Surrogate-model predictions for materials that may not exist (not first-principles results):

ML-r2SCAN+rVV10 predicts that amorphous SiBLiPO<sub>x</sub> (Si:B:Li:P = 65:21:8:6) (remark: a learned potential made the glass) has an elastic modulus (E) of 54 GPa.
ML-DFT-r2SCAN gives Bi<sub>2</sub>Al<sub>2</sub>SrO<sub>7</sub> (No. 155) (calculated at 300 K) an isotopically pure lattice thermal conductivity of 1.89 W/m-K.
ML-DFT-r2SCAN gives ScPd on Si(110), with segregated W a specific interfacial energy of 0.47 J/m2.
ML-r2SCAN+rVV10 with HSE06 band edges gives trigonal SnS<sub>2</sub> (0001) with an orthorhombic La<sub>3</sub>TaO<sub>7</sub> (100) overlayer a valence band lineup (La<sub>3</sub>TaO<sub>7</sub> measured from SnS<sub>2</sub>) of 1.41 eV.
ML-DFT-r2SCAN predicts that the (0001) surface of CaHfO3 (R-3) has an IP of 4.17 eV.
ML-r2SCAN with HSE06 band edges predicts that FeB<sub>4</sub> deposited on diamond (111) (remark: this method failed a lab check) has an n-type barrier height of 4.55 eV.
ML-r2SCAN with HSE06 band edges gives Pt<sub>3</sub>Pb deposited on c-BN (110) (remark: this method failed a lab check) an n-type barrier height of 2.70 eV.
ML-r2SCAN with HSE06's shift gives amorphous SiBiBO<sub>x</sub> (Si:Bi:B = 48:28:24) (remark: a learned potential made the glass; this method failed a lab check) a predicted E<sub>g</sub> (Tauc) of 4.56 eV.
ML-DFT-HSE06 predicts that KCsGeS<sub>3</sub> (No. 12) has a predicted VBM–CBM gap of 3.40 eV.
ML-DFT-r2SCAN predicts that InNb<sub>4</sub>Si<sub>5</sub>C (No. 123) has an E<sub>form</sub> of -0.42 eV/atom.
ML-DFT-r2SCAN gives Ga<sub>4</sub>Cu<sub>6</sub>Ca (No. 187) an E<sub>form</sub> of -0.20 eV/atom.
ML-r2SCAN+rVV10 predicts that cubic CaSe (100) on top of C-type Tm<sub>2</sub>O<sub>3</sub> (110) (remark: this method failed a lab check) has a work of interfacial separation of 0.83 J/m2.
ML-r2SCAN with HSE06's shift predicts that amorphous HfBaSrAlO<sub>x</sub> (Hf:Ba:Sr:Al = 58:18:15:9) (remark: a learned potential made the glass; this method failed a lab check) has a predicted E<sub>g</sub> (Tauc) of 5.46 eV.
ML-DFT-HSE06 gives TlSeF<sub>6</sub> (No. 166) a predicted VBM–CBM gap of 3.24 eV.
ML-DFT-r2SCAN gives the (01-18) surface of SrLu2O(BO3)2 (R-3c) (from the bulk band edges) an IP of 6.21 eV.
ML-r2SCAN+U predicts that Mn<sub>3</sub>Zn<sub>2</sub>O<sub>8</sub> (No. 148) (remark: without LO-TO splitting) has a highest-frequency Γ mode without LO–TO splitting of 706 1/cm.